Estimated by a model fitted to DFT

We ran estimated HSE06 on vacancy-mediated Ba diffusion on the C sublattice in hexagonal C1 Si1 (space group P63mc) (4H, charge state +2) and found that its migration barrier is 4.97 eV.
When Ge migration by the interstitial mechanism in BeO (space group P63mc) (wurtzite, charge 0) is calculated with ML-estimated r2SCAN, the migration barrier is 0.87 eV.
We ran estimated r2SCAN on Zr(i) diffusion in Al1 As1 (charge state +2) and found that its migration barrier is 1.75 eV.
We ran estimated r2SCAN on Ag migration by the vacancy mechanism in ZnTe (space group F-43m) (zinc-blende, on Zn's site, paired with a vacancy of Zn, charge -1) and found that its migration barrier is 1.39 eV.